According to ML-r²SCAN+rVV10, CaBr$_2$ (Pnnm) has a m$_h$* of 2.03 m_e.